## Ag2 Cu1 Mg1 Mn3 Pd4 (R3m)
ML-DFT-r2SCAN results
bulk modulus: 122 GPa